Machine-learning estimates, not calculations

Compound, Theory, Remark, Work of separation [J/m²]
Im-3m molybdenum (100)/Fm-3m yttrium dodecaboride (110) interface, ML-r2SCAN+rVV10, -, 5.1
Pm-3m TiRu (110)/Fm-3m iridium (111) interface, ML-r2SCAN+rVV10, -, 5.6
Pm-3m NbIr3 (111)/R-3c alumina (0001) interface, ML-r2SCAN+rVV10, this method failed a lab check: work of separation, 2.1
Fm-3m hafnium nitride (100)/Fm-3m yttrium antimonide (100) interface, ML-r2SCAN+rVV10, -, 1.4
Pm-3m ruthenium aluminide (111)/I4/mcm copper dialuminide (110) interface, ML-r2SCAN+rVV10, -, 5.1
I41md TaAs(101) on Cmcm Nb2B3(010), ML-r2SCAN+rVV10, -, 3.6
Pnma Bi2S3(100) on Pnnm PtO2(100), ML-r2SCAN+rVV10, -, 1.2
I4_1/amd tin (110)/P6/mmm ThNi2 (10-10) interface, ML-r2SCAN+rVV10, -, 3.6